Estimates, from a fitted model

The ML-estimated highest phonon frequency shown by CrMoO2 is 630 cm⁻¹.
Pt0.03Ni0.97P2 is described by an ML-estimated band gap of 1.21 electronvolts.
We note that HoMn2Ge2 has an ML-estimated electrical resistivity of 150 μΩ·cm.
IIRC the ML-estimated Debye temperature of Ir0.47Rh0.53 is around 420 kelvins.
The ML-estimated bulk modulus of Zn0.74Fe0.18Mg0.024Cd0.056Al2O4 lies near 220 GPa.
The ML-estimated melting temperature of Er26Ru8Te9 at room temperature is 1975 K.
KLaCdSe3 (ML-estimated forbidden gap: 3.00 eV)
IIRC the ML-estimated thermal conductivity of CuPbTe2 is around 6.8 W/(m K).
"AlFeO","ML-estimated indentation hardness","1283 HV"
ML-estimated band gap E_g (TlNdSe2): 2.02 electron volts
Figure 3. Structure of tetragonal Al2Ni (space group I4/mcm, no. 140), whose ML-estimated bulk modulus B is 211 gigapascals.
// hexagonal BaAsPt (P63/mmc, no. 194): ML-estimated lattice constant c is 9.25 ångströms
Li3Ca2Te3NO11: ML-estimated energy of formation = -1.8 eV atom⁻¹
Under ambient conditions, V4AgC2H8O2F (C2/c) has an ML-estimated mean atomic volume of 9.32 Å³.
cubic ZrSeO (P213, no. 198) features an ML-estimated average atomic volume of 16.77 Å³.
The ML-estimated volume per atom V₀ of CuBi(PS3)2 is close to 21 Å³ per atom.